Approximate values from a learned model for materials that may not exist (not calculations):

Calculations on MnPd₄Sn₂Ti₆ (space group P4/mmm) with ML-DFT (r2SCAN) yield a bulk modulus B of 137 GPa.